The numbers that follow are not calculations or measurements: all are machine-learned estimates of what the specified method would give. Some random noise has been added.

Note that the surrogate HSE06 pair binding strength (energy by which the neutral pair lies below its separate neutral constituents) for an interstitial W atom and Ga on the Ge sublattice in adjacent positions in the SiGe, ordered as zinc blende (the real alloy is random) lattice is about 0.98 eV.
With surrogate HSE06, the association energy (energy released on pairing, with all species neutral) for a complex of Al on a host lattice site and the Sb_Ge substitutional defect at nearest-neighbour separation in germanium is 1.6 eV.
The surrogate HSE06 data give the neutral-state binding energy for the first-neighbour pair formed by the Ni interstitial and the Ru_Si substitutional defect in silicon as about 1.5 eV.
The surrogate HSE06 data give the vacancy-dopant cluster binding energy (amount by which the neutral cluster lies below all its isolated neutral parts) for a vacant site bordered by one N and two Te in substitutional positions in silicon as 8.1 eV.
The surrogate HSE06 number for the trap binding energy (last interstitial only, all species neutral, positive if trapped) of the defect in Ge made by adding interstitial Zr to a vacancy decorated with two B on adjacent substitutional sites is about 4.6 eV.
According to surrogate HSE06, the binding energy (cost of moving the two defects far apart, all species neutral) for Bi occupying one Si site and Sr at a site normally held by Ge side by side in SiGe equals 2.0 eV.
[surrogate HSE06] The binding energy (separated minus paired, all defects neutral) for substitutional Cr and the Ta-on-Si substitution side by side in Si (Fd-3m) is 2.72 eV.
The surrogate HSE06 number for the binding energy (separated minus paired, all defects neutral) of the Mo_i defect and a single Ni atom replacing Ge in adjacent positions in the Ge lattice is about 2.65 eV.
Question: For the first-neighbour pair formed by a substitutional vanadium atom and one Pt atom in an interstitial position in silicon (remark: all defects neutral), what is the pairwise binding energy in surrogate HSE06? Answer: 1.3 eV.
For a vacancy with one Zn and three Be on neighbouring lattice sites in silicon (remark: all defects neutral), surrogate HSE06 gives the cumulative binding energy as 6.12 eV.
Surrogate HSE06 pair binding strength (energy by which the neutral pair lies below its separate neutral constituents) for interstitial Co paired with P at a site normally held by Ge at nearest-neighbour distance in Ge (Fd-3m): 1.2 eV.
Surrogate HSE06 | Ag at an interstitial site adjacent to the As_Si substitutional defect in SiGe, ordered as zinc blende (the real alloy is random) (remark: all defects neutral) | binding energy | 0.04 eV
For the association energy (energy released on pairing, with all species neutral) for the nearest-neighbour pair of B at an interstitial site and the Ga_Ge substitutional defect in SiGe, ordered as zinc blende (the real alloy is random), the surrogate HSE06 value is about 1.6 eV.
[surrogate HSE06] The defect binding energy (pair and separate parts all uncharged, positive means bound) for Al at a site normally held by Si immediately neighbouring a single Ta atom replacing Si in Si is about 0.9 eV.
Method: surrogate HSE06; property: stepwise interstitial binding energy; structure: an interstitial Au atom trapped by the Sb2V cluster in Si (Fd-3m) (remark: all defects neutral); value: 4.5 eV.
